Machine-learning estimates, not calculations

formula; functional; remark; work of separation W_sep [J m-2]
Al(111) on top of Cs2HgO2(001); surrogate r2SCAN+rVV10; this method failed a lab check: work of separation; 0.36
LiTl(110) on top of CuAlTe2(110); surrogate r2SCAN+rVV10; this method failed a lab check: work of separation; 0.75
Cmcm NiB(010) on F-43m AlP(110); surrogate r2SCAN+rVV10; this method failed a lab check: work of separation; 1.47
SrNbO3(101) on top of Cr3C(011); surrogate r2SCAN+rVV10; -; 3.47